Surrogate-model predictions

* Nb5N6(0001) (P63/mcm)/NiCl2(0001) (R-3m) interface: ML-r²SCAN+rVV10 (remark: this method failed a lab check: work of separation) work of separation 0.83 J m-2
* Mg3Nb6O11(0001) (P-3m1)/HfO2(111) (Fm-3m) interface: ML-r²SCAN+rVV10 work of separation 1.39 J m-2
* P21/m ZrTe3(001) on Fm-3m MgO(100): ML-r²SCAN+rVV10 (remark: this method failed a lab check: work of separation) work of separation 0.42 J m-2
* TmIn3(111) (Pm-3m)/ZnO(0001)A (P63mc) interface: ML-r²SCAN+rVV10 (remark: this method failed a lab check: work of separation) work of separation 2.94 J m-2
* Pt(111) (Fm-3m)/Ta2C(01-11) (P-3m1) interface: ML-r²SCAN+rVV10 work of separation 4.77 J m-2
* In(001) (I4/mmm)/BaAg5(11-21) (P6/mmm) interface: ML-r²SCAN+rVV10 work of separation 1.53 J m-2
* Ir(110) (Fm-3m)/YH2(111) (Fm-3m) interface: ML-r²SCAN+rVV10 work of separation 3.6 J m-2
* Ta2Si(101) (I4/mcm)/AgInSe2(101) (I-42d) interface: ML-r²SCAN+rVV10 (remark: this method failed a lab check: work of separation) work of separation 2 J m-2
* NaBr(100) (Fm-3m)/Ba2NF(01-12) (R-3m) interface: ML-r²SCAN+rVV10 work of separation 0.27 J m-2
* ScPd3(111) (Pm-3m)/NdGa2(0001) (P6/mmm) interface: ML-r²SCAN+rVV10 work of separation 3.01 J m-2
* LiPd(10-11) (P-6m2)/CdCN2(11-20) (R-3m) interface: ML-r²SCAN+rVV10 (remark: this method failed a lab check: work of separation) work of separation 1.67 J m-2
* Pd7Se2(001) (P21/c)/PdSi(011) (Pnma) interface: ML-r²SCAN+rVV10 work of separation 2.9 J m-2
* LuS(100) (Fm-3m)/YIr2(111) (Fd-3m) interface: ML-r²SCAN+rVV10 work of separation 2.44 J m-2
* Pm-3n W(111) on R-3m BaGeF6(11-20): ML-r²SCAN+rVV10 (remark: this method failed a lab check: work of separation) work of separation 1.09 J m-2
* Co2B(101) (I4/mcm)/MoO2(100) (P42/mnm) interface: ML-r²SCAN+rVV10 work of separation 1.82 J m-2
* TaIrTe4(001) (Pmn21)/Cu(111) (Fm-3m) interface: ML-r²SCAN+rVV10 work of separation 1.08 J m-2
* YCuS2(001) (Pnma)/SrGa2Te4(110) (Cccm) interface: ML-r²SCAN+rVV10 work of separation 0.46 J m-2
* CoSi2(111) (Fm-3m)/TaRu(110) (P4/mmm) interface: ML-r²SCAN+rVV10 work of separation 4.41 J m-2
* VTc(111) (Pm-3m)/HfMo2(110) (Fd-3m) interface: ML-r²SCAN+rVV10 work of separation 5.52 J m-2
* Mg(0001) on ZrO2(001) (baddeleyite structure): ML-r²SCAN+rVV10 (remark: this method failed a lab check: a work of adhesion's change between two substrates) work of separation 1.01 J m-2
* Ru(0001) on B-ended ScB2(0001) (aluminium diboride structure): ML-r²SCAN+rVV10 (remark: this method has passed no lab check, and failed one on pairs that react) work of separation 5.86 J m-2
* PrOI(001) (P4/nmm)/BaZrO3(100) (Pm-3m) interface: ML-r²SCAN+rVV10 work of separation 0.37 J m-2
* Fm-3m CoSi2(111) on R-3m RbTbSe2(0001): ML-r²SCAN+rVV10 (remark: this method failed a lab check: work of separation) work of separation 0.41 J m-2
* PdGe(111) (Pnma)/Pd2Ge(10-10) (P-62m) interface: ML-r²SCAN+rVV10 work of separation 2.87 J m-2
* Pt(001)/HfSi2(111): ML-r²SCAN+rVV10 (remark: this method has passed no lab check, and failed one on pairs that react) work of separation 4.69 J m-2
* SrH2(100) (Pnma)/RbLaO2(10-14) (R-3m) interface: ML-r²SCAN+rVV10 work of separation 0.67 J m-2
* HfIr3(111) (Pm-3m)/B13C2(0001) (R-3m) interface: ML-r²SCAN+rVV10 work of separation 5.88 J m-2
* Sn(100) (I41/amd)/C(110) (Fd-3m) interface: ML-r²SCAN+rVV10 (remark: this method failed a lab check: work of separation) work of separation 2.43 J m-2
* Pnma Cr3C2(001) on P42/n Hf3Ge(100): ML-r²SCAN+rVV10 work of separation 4.42 J m-2
* Cmcm Pd3S(110) on Pm-3m TmTl(111): ML-r²SCAN+rVV10 work of separation 3.67 J m-2
* Fe2B(001) (I4/mcm)/InTaO4(010) (P2/c) interface: ML-r²SCAN+rVV10 (remark: this method failed a lab check: work of separation) work of separation 1.79 J m-2
* CoAl(110) (Pm-3m)/Ti2AlN(0001) (P63/mmc) interface: ML-r²SCAN+rVV10 work of separation 4.92 J m-2